Q: What does ML-r²SCAN+rVV10 give for the (100) SiH3I surface in P21/c, No. 14?
A: The ionization potential (IP) is 6.81 eV.

Task: estimate the ML-r²SCAN+rVV10 result for the (20-1) K2Sn2Po2S surface in C2/m, No. 12.
Answer: ionization potential (IP) 3.91 eV

Task: estimate the ML-r²SCAN result for the (001) surface of KBeN in I41/acd.
Answer: ionization potential (IP) 1.23 eV

Task: estimate the ML-r²SCAN result for the (001) barium gallate surface in P21, No. 4.
Answer: ionization potential (IP) 5.22 eV

Q: What does ML-r²SCAN give for the (110) surface of CuNi2O4 in Imma?
A: The ionization potential (IP) is 5.52 eV.

Task: estimate the ML-r²SCAN result for the (101) BaSrGe surface in Pnma, No. 62.
Answer: ionization potential (IP) 2.26 eV

Task: estimate the ML-r²SCAN result for the (100) Bi3Ga5Se12 surface in P-1, No. 2.
Answer: ionization potential (IP) 5.93 eV

Task: estimate the ML-r²SCAN result for the (11-21) Al5GaBiSb3Se6S6 surface in P63mc, No. 186.
Answer: ionization potential (IP) 5.45 eV

Task: estimate the ML-r²SCAN+rVV10 result for the (001) Tl2OsBr4F2 surface in C2/m, No. 12.
Answer: ionization potential (IP) 5.77 eV

Task: estimate the ML-r²SCAN+U+rVV10 result for the (110) copper(II) metaarsenite surface in P42/mbc, No. 135.
Answer: ionization potential (IP) 6.44 eV

Task: estimate the ML-r²SCAN result for the (0001) BiInSO6 surface in P-31c, No. 163.
Answer: ionization potential (IP) 5.40 eV

Q: What does ML-r²SCAN+D4 give for the (010) LaBiOS2 surface in Pmn21, No. 31?
A: The ionization potential (IP) is 5.41 eV.